Surrogate-model predictions for materials that may not exist (not simulated directly).

[ML-r2SCAN meta-GGA] non-crystalline Ta–Si–Sc–O (11.9 at.% Ta, 11.2 at.% Si, 9.9 at.% Sc and 67 at.% O) (remark: a learned potential made the glass): energy of formation (E_form) = -3.1 eV atom⁻¹
[ML-r2SCAN meta-GGA] amorphous Al84Si16 oxynitride with 13% N (remark: a learned potential made the glass): energy of formation (E_form) = -2.8 eV atom⁻¹
[ML-r2SCAN meta-GGA] non-crystalline Ta–Si–O (16.8 at.% Ta, 13.7 at.% Si and 69.5 at.% O) (remark: a learned potential made the glass): energy of formation (E_form) = -2.9 eV atom⁻¹
[ML-r2SCAN meta-GGA] amorphous La51Si37Al8Sc4 oxide (remark: a learned potential made the glass): energy of formation (E_form) = -3.4 eV atom⁻¹
[ML-r²SCAN+D3] non-crystalline SiTeSe (atomic ratio Si:Te:Se = 12:16:72) (remark: a learned potential made the glass): energy of formation (E_form) = -0.1 eV atom⁻¹
[ML-r2SCAN meta-GGA] amorphous Y52Sb42Ti6 oxide (remark: a learned potential made the glass): energy of formation (E_form) = -2.8 eV atom⁻¹
[ML-r2SCAN meta-GGA] amorphous Mg52Si48 oxynitride with 8% N (remark: a learned potential made the glass): energy of formation (E_form) = -2.8 eV atom⁻¹
[ML-r2SCAN meta-GGA] amorphous Al68Si32 oxynitride with 33% N (remark: a learned potential made the glass): energy of formation (E_form) = -2.4 eV atom⁻¹
[ML-r2SCAN meta-GGA] non-crystalline Ta–Al–La–O (19.1 at.% Ta, 7.8 at.% Al, 5.5 at.% La and 67.6 at.% O) (remark: a learned potential made the glass): energy of formation (E_form) = -3.1 eV atom⁻¹
[ML-r²SCAN+D3] non-crystalline SiAsSe (atomic ratio Si:As:Se = 16:10:74) (remark: a learned potential made the glass): energy of formation (E_form) = -0.2 eV atom⁻¹
[ML-r²SCAN+D3] non-crystalline GaGeSbS (atomic ratio Ga:Ge:Sb:S = 20:6:43:31) (remark: a learned potential made the glass): energy of formation (E_form) = -0.3 eV atom⁻¹
[ML-r²SCAN+D3] non-crystalline GeSbSeS (atomic ratio Ge:Sb:Se:S = 28:18:27:27) (remark: a learned potential made the glass): energy of formation (E_form) = -0.2 eV atom⁻¹
[ML-r2SCAN meta-GGA] non-crystalline Al–Si–Ti–La–O (17.7 at.% Al, 9.6 at.% Si, 6.3 at.% Ti, 3.3 at.% La and 63.2 at.% O) (remark: a learned potential made the glass): energy of formation (E_form) = -3.1 eV atom⁻¹
[ML-r2SCAN meta-GGA] amorphous Si85Sc15 oxide (remark: a learned potential made the glass): energy of formation (E_form) = -3.0 eV atom⁻¹
[ML-r2SCAN meta-GGA] amorphous Si83Ti17 oxide (remark: a learned potential made the glass): energy of formation (E_form) = -2.9 eV atom⁻¹
[ML-r²SCAN+D3] non-crystalline GeSbTe (atomic ratio Ge:Sb:Te = 14:8:78) (remark: a learned potential made the glass): energy of formation (E_form) = 0.1 eV atom⁻¹